Estimated by a model fitted to DFT

With ML-predicted r2SCAN+rVV10, we obtain for P21/c Sr2B2O5(001) on P63mc AlN(11-20) a work of separation W_sep of 1.41 J/m2.